Estimates for ideal, clean interfaces

[ML-predicted r2SCAN+rVV10] antifluorite Rh₂P(111)/cubic PdCu₃(111) interface: W_sep = 2.69 J m⁻²